Machine-learning estimates, not calculations

Formula; Space group; System; Method; Result
wurtzite aluminum nitride; P6_3mc; boron on the aluminum site neighboring interstitial lithium; ML-predicted HSE06; binding energy Eb for neutral defects (isolated defects minus complex) 0.68 eV
monoclinic zirconium dioxide; -; indium on the zirconium site neighboring interstitial manganese; estimated HSE06; binding energy Eb for (In_{Zr}-Mn_{i})^{-} from In_{Zr}^{-} + Mn_{i}^{0} (isolated defects minus complex) 0.25 eV
wurtzite beryllia; -; hafnium on the beryllium site neighboring silicon on the beryllium site; surrogate HSE06; binding energy Eb for neutral defects (isolated defects minus complex) 1.62 eV
baddeleyite-type hafnia; -; hafnium-site vacancy neighboring interstitial manganese; ML-HSE06; binding energy Eb for (V_{Hf}-Mn_{i})^{2-} from V_{Hf}^{4-} + Mn_{i}^{2+} (isolated defects minus complex) 4.67 eV